# Surrogate-model predictions for materials that may not exist (not first-principles results)

Formula; Symmetry; System; Method; Remark; Result
HfTi2O3; P-62m; -; ML-DFT (r2SCAN); -; modulus of rigidity (G) 139 GPa
BaCuLaSTe2; Cmcm; -; ML-DFT (r2SCAN); -; modulus of rigidity (G) 24.4 GPa
Au2Ba2Sb (111) surface; Cmmm; -; ML-r2SCAN+rVV10; -; surface formation energy 0.63 J/m2
yttrium nitride (YN); P63/mmc; nitrogen vacancy (V_N); ML-DD-RSH-CAM; further charges may be stable; transition level ε(-/0) measured from the VBM 2.52 eV